Surrogate-model predictions

ML-predicted r2SCAN+rVV10 run on Fm-3m SrS(100) on R-3m Bi2Te2S(0001) finished: W_sep = 0.3 J m⁻²
ML-predicted r2SCAN+rVV10 run on YSe(100)/BaS(100) (remark: this method failed a lab check: work of separation) finished: W_sep = 0.4 J m⁻²